Sr2In3Cu2Bi4 (space group P4/nbm)
functional: ML-r2SCAN+rVV10
bulk elastic modulus: 47 GPa

RhPb2 contact to 6H-SiC(000-1)
functional: ML-r²SCAN
interfacial energy σ: 1.1 J m-2

Bi(0001) on a TeO2(100) substrate
functional: ML-r2SCAN+rVV10 with HSE06 band edges
Ec − EF at the interface: 1.7 eV

SnSe(010) [Cmcm] deposited on SrZn2P2(0001) [P-3m1]
functional: ML-r2SCAN+rVV10 with HSE06 band edges
VBO (SnSe − SrZn2P2): 0.0 eV

FrSbTe2 (space group R3m)
functional: ML-r2SCAN+rVV10
formation energy per atom: -0.6 eV/atom

a-S0.75As0.25
functional: ML-r2SCAN+D3
remark: a learned potential made the glass
formation energy per atom (ΔEf): 0.0 eV/atom

trigonal Ba2Mg7Pb12 intermetallic (space group P-3), neutral point defect V_Pb, Pb-rich growth conditions
functional: ML-r²SCAN
formation enthalpy: 0.4 eV

(0 1 0) orthorhombic PbMn2GeN4 surface (space group Pmn2_1)
functional: ML-r²SCAN
ionisation energy: 4.2 eV